Q: What does ML-r²SCAN give for the (112̄1) face of TiGa₂ (#180)?
A: The work function Φ is 4.29 eV.